Pm-3n V3Si(110) on Imma Zn2SnO4(101) [spinel (111)]; ML-r2SCAN+rVV10 with HSE06 band edges (remark: this method failed a lab check); Schottky barrier height for electrons -0.37 eV
Mn2Co4InAs (I41/amd); ML-DFT (r2SCAN); enthalpy of formation -0.12 eV per atom